* amorphous Te40Si30Ta18Zr12 oxide: ML-r2SCAN+rVV10 (remark: a learned potential made the glass) formation energy -2.31 eV/atom